README: all listed values are machine-learned estimates of what the stated method would give and should not be cited as calculations or measurements. Some random noise has been added.

Note on an interstitial Mn atom held at a complex of one vacancy and one B on adjoining lattice sites in germanium (remark: all defects neutral): incremental interstitial binding energy with surrogate HSE06 is 4.2 eV.
The surrogate HSE06 functional places the neutral-pair binding energy for Zn substituting for Ge paired with Ca substituting for Ge at nearest-neighbour distance in SiGe, ordered as zinc blende (the real alloy is random) at 1.0 eV.
Surrogate HSE06 predicts the total binding energy (energy released on assembling the neutral cluster from isolated neutral defects) for a vacancy whose nearest neighbours include four N in Si (Fd-3m) to be about 10.6 eV.
The incremental interstitial binding energy obtained with surrogate HSE06 for interstitial Ni trapped by the Te4V complex in germanium (remark: all defects neutral) is about 1.0 eV.
Applied to SiGe, ordered as zinc blende (the real alloy is random) with a single Ca atom replacing Ge sitting right next to the Ni_Si substitutional defect, surrogate HSE06 gives the complex binding energy (sum of the two neutral formation energies minus that of the neutral pair) as about 1.53 eV.
We report the surrogate HSE06 neutral complex binding energy for silicon with the Sr_Si substitutional defect sitting right next to an interstitial N atom as about 2.1 eV.
The surrogate HSE06 data give the neutral-state binding energy for interstitial Zr as a nearest neighbour of a single Sc atom replacing Si in SiGe as 2.34 eV.
Our surrogate HSE06 estimate of the total association energy (energy released when the vacancy and all dopants come together, all species neutral) for the vacancy-dopant cluster InTe2V in Si is about 7.37 eV.
With surrogate HSE06, the pairing energy (isolated neutral defects minus neutral pair, positive if bound) for one Zn atom in an interstitial position in the first coordination shell of interstitial F in Si is 0.6 eV.
